crystal & space group & functional & perceptual lightness L* \\
\hline
Fe1 Nb2 Tc1 & #225 & ML-r2SCAN & 81.7 \\